In place of calculations or measurements, all entries below give a machine-learned model's estimate of what the named method would yield. Some random noise has been added.

Turning to an added Cu atom on top of the layer with a single vanadium atom replacing W as its nearest neighbour in monolayer WS2, the ML-estimated HSE06 neutral binding energy (referenced to the two isolated neutral defects, positive if pairing is favoured) amounts to 2.4 eV.
For a pair of adjacent defects in monolayer MoTe2 comprising the Fe adatom and one Cu atom in place of a host Te atom, the pair stabilization energy (energy saved by combining two neutral defects into a neutral complex) expected from ML-estimated HSE06 is 0.9 eV.
The ML-estimated HSE06 prediction for the binding energy (drop in energy from two distant neutral defects to one neutral pair) of wurtzite ZnO containing a single Mn interstitial and interstitial Ag as nearest neighbours is 0.4 eV.
System: a defect pair in wurtzite AlN with a single Cr interstitial next to interstitial Al; functional: ML-estimated HSE06; pair binding energy (neutral charge states, negative if unbound): 0.4 eV.
The value we adopt for the ML-estimated HSE06 pair dissociation energy (energy needed to split the neutral pair into isolated neutral defects) of a single Li atom replacing Cu directly beside substitutional Bi on the Cu site in cuprite Cu2O is 1.4 eV.
For the neutral-state binding energy of one F atom in an interstitial position immediately neighbouring a vacant Ge site in quartz-type GeO2, ML-estimated HSE06 yields about 4.4 eV.
The value we adopt for the ML-estimated HSE06 binding energy (cost of moving the two defects far apart, all species neutral) of the nearest-neighbour configuration of one Co atom in place of a host Al atom and Ru occupying one Al site in wurtzite AlN is 1.47 eV.
Density functional theory with ML-estimated HSE06 puts the neutral-state binding energy for the nearest-neighbour configuration of the Sc_W substitutional defect and As on the S sublattice in bulk 2H-WS2 at -0.03 eV.
The value we adopt for the ML-estimated HSE06 binding energy (drop in energy from two distant neutral defects to one neutral pair) of the first-neighbour pair formed by substitutional vanadium on the Al site and F on the O sublattice in α-Al2O3 is 0.6 eV.
The ML-estimated HSE06 functional places the pairing energy (isolated neutral defects minus neutral pair, positive if bound) for the nearest-neighbour pair of B on the Sr sublattice and the B_i defect in tetragonal SrTiO3 at 1.1 eV.
Turning to a single Ti atom replacing Hf and a single Mo interstitial in adjacent positions in the HfSiO4 lattice, the ML-estimated HSE06 defect-pair binding energy (all species neutral, positive for attraction) amounts to about 2.4 eV.
ML-estimated HSE06 predicts the binding energy (cost of moving the two defects far apart, all species neutral) for a complex of a vacant F site and a single C atom replacing Ca at nearest-neighbour separation in CaF2 to be about 0.8 eV.
For Sb on the In sublattice as a nearest neighbour of vanadium at a site normally held by Ga in InGaAs2 (P-4m2), the ML-estimated HSE06 binding energy (neutral pair relative to its separate neutral parts, positive if bound) is 0.8 eV.
ML-estimated HSE06 defect binding energy (pair and separate parts all uncharged, positive means bound) for vanadium at an interstitial site and substitutional Mn on the Zn site on neighbouring sites in wurtzite ZnO: 2.97 eV.
